Calculated results with some random noise added

approximate HSE06 predicts that Nb on Hf's site next to Si on Hf's site in monoclinic HfO2 [P21/c] has a trap level Et − Ev (0/−) of 4.35 eV.